# Values estimated by a neural network for materials that may not exist (not first-principles results)

1L HfS2 in contact with TiSe2 by ML-r²SCAN+rVV10 → unrelaxed work of separation 0.26 J/m²
1L SnSe in contact with ZrSiS by ML-r²SCAN+rVV10 → unrelaxed work of separation 0.39 J/m²
1L PdSe2 in contact with Rh (110) by ML-r²SCAN+rVV10 → unrelaxed work of separation 3.03 J/m²
1L MoSSe (S side down) in contact with TiC (100) by ML-r²SCAN+rVV10 → unrelaxed work of separation 0.48 J/m²
monolayer SnS2 on Cu(110) by ML-r²SCAN+rVV10 → unrelaxed work of separation 4.36 J/m²
monolayer PbI2 on Ti3C2Cl2 by ML-r²SCAN+rVV10 → unrelaxed work of separation 0.19 J/m²
1L PtSe2 in contact with CuZn (110) by ML-r²SCAN+rVV10 → unrelaxed work of separation 0.92 J/m²
1L HfS2 in contact with Rh (110) by ML-r²SCAN+rVV10 → unrelaxed work of separation 2.09 J/m²
1L arsenene in contact with Sn (100) by ML-r²SCAN+rVV10 → unrelaxed work of separation 0.40 J/m²
1L Bi2Se3 in contact with NbC (100) by ML-r²SCAN+rVV10 → unrelaxed work of separation 0.66 J/m²
1L MoSSe (Se side down) in contact with Y (0001) by ML-r²SCAN+rVV10 → unrelaxed work of separation 1.71 J/m²
1L PdS2 in contact with TiC (100) by ML-r²SCAN+rVV10 → unrelaxed work of separation 0.60 J/m²
1L InSe in contact with NiTe2 by ML-r²SCAN+rVV10 → unrelaxed work of separation 0.27 J/m²
1L SnO in contact with Pt (110) by ML-r²SCAN+rVV10 → unrelaxed work of separation 2.98 J/m²
1L MoSe2 in contact with RuO2 (110) by ML-r²SCAN+rVV10 → unrelaxed work of separation 0.42 J/m²
1L InSe in contact with TaN (100) by ML-r²SCAN+rVV10 → unrelaxed work of separation 2.59 J/m²